Values estimated by a neural network for materials that may not exist.

| compound | space group | functional | mean linear CTE at room temperature [ppm/°C] |
|---|---|---|---|
| Ta6SnAu4C5 | P-3m1 | ML-r2SCAN | 9 |
| Pt2Ge | I4/mmm | ML-r2SCAN | 10 |